Estimated by a model fitted to DFT

Formula  Symmetry  System  Method  Result
alpha-quartz germanium oxide  P3121  Be-Zn pair (Be_Ge–Zn_Ge)  ML-predicted DFT-HSE06  complex binding energy ((Be_Ge–Zn_Ge)′′ from Be_Ge′ + Zn_Ge′, positive if bound) 0.94 eV
zinc monoxide  -  Ag-C pair (Ag_Zn–C_Zn)  ML-DFT-HSE06  complex binding energy ((Ag_Zn–C_Zn)^• from Ag_Zn′ + C_Zn^••, positive if bound) 1.51 eV
romarchite (tin(II) oxide)  -  W-Y pair (W_Sn–Y_Sn)  ML-estimated DFT-HSE06  complex binding energy ((W_Sn–Y_Sn)^••• from W_Sn^•• + Y_Sn^•, positive if bound) -0.38 eV
monoclinic zirconium oxide  -  Y-Co pair (Y_Zr–Co_i)  surrogate DFT-HSE06  complex binding energy (neutral pair from neutral constituents, positive if bound) 3.89 eV